Machine-learning estimates, not calculations

ML-estimated HSE06 run on 4H-silicon carbide, interstitial As diffusion, q = -1 finished: migration barrier = 1.76 eV
ML-predicted r2SCAN run on BN in F-43m, Se migration by the interstitial mechanism, zinc-blende, charge -2 finished: migration barrier = 2.34 eV
estimated r2SCAN run on wurtzite beryllium oxide, Nb–vacancy pair moving on the Be sublattice, q = +1 finished: migration barrier = 2.72 eV
ML-estimated r2SCAN run on AlAs (aluminum arsenide), interstitial Zn diffusion, q = +2 finished: migration barrier = 0.55 eV
ML-estimated r2SCAN run on MgO (magnesium oxide), interstitial Ti diffusion, q = 0 finished: migration barrier = 0.72 eV
ML-estimated r2SCAN run on fluorite-type calcium fluoride, Sc–vacancy pair moving on the Ca sublattice, q = -1 finished: migration barrier = 2.55 eV
ML-estimated r2SCAN run on diamond-cubic carbon, vanadium–vacancy pair moving on the C sublattice, q = +2 finished: migration barrier = 7.61 eV
ML-predicted r2SCAN run on GaN (gallium nitride), interstitial Ru diffusion, q = +3 finished: migration barrier = 1.72 eV
estimated HSE06 run on zircon-type ZrSiO4, interstitial vanadium diffusion, q = +5 finished: migration barrier = 0.95 eV
ML-estimated r2SCAN run on Ge in Fd-3m, Sn migration by the vacancy mechanism, diamond-cubic, on Ge's site, paired with a vacancy of Ge, charge -2 finished: migration barrier = 1.07 eV
estimated r2SCAN run on AlN (aluminum nitride), interstitial Pd diffusion, q = +1 finished: migration barrier = 1 eV
estimated HSE06 run on ZnSe (zinc selenide), interstitial W diffusion, q = +2 finished: migration barrier = 1.13 eV
estimated r2SCAN run on corundum alumina, interstitial Cu diffusion, q = 0 finished: migration barrier = 1.59 eV
ML-estimated r2SCAN run on Si2N2O in Cmc21, Zn migration by the interstitial mechanism, orthorhombic, charge +1 finished: migration barrier = 0.46 eV
estimated r2SCAN run on monoclinic zirconia, interstitial Fe diffusion, q = +4 finished: migration barrier = 2.83 eV
ML-estimated r2SCAN run on bixbyite scandium oxide, Ta–vacancy pair moving on the Sc sublattice, q = -3 finished: migration barrier = 2.98 eV